Calculated results with some random noise added

At the approximate HSE06 level, silicon replacing a hafnium atom paired with titanium in place of one hafnium atom in polar orthorhombic HfO2 (remark: the host may rearrange around Si_Hf–Ti_Hf(+2)) shows an energy of the +2/+1 transition above the valence band top of 0.75 eV.
According to approximate HSE06, substitutional Al on the Zr site directly beside one Ti atom in place of a host Hf atom in HfZrO4 [Pc] (an ordered alloy) (remark: the host may rearrange around Al_Zr–Ti_Hf(+2); the host may rearrange around Al_Zr(+1); the host may rearrange around Ti_Hf(+2)) has a binding energy (positive if they attract) (Fermi level at the host's own trapped hole's level) of 0.07 eV.
According to approximate HSE06, the interstitial Sn atom in the +4 charge state in SiC (3C) has a migration barrier (in all three dimensions) of 4.62 eV.
At the approximate HSE06 level, N on Si's site next to Zn on Si's site in diamond cubic Si shows a binding energy when E_F lies at mid-gap of 2.38 eV.
At the approximate HSE06 level, F on O's site next to a vacancy of Al in θ-Al2O3 shows a charge-conserving binding energy for F_O(+1) + v_Al(-1) → F_O–v_Al(0) of 1.47 eV.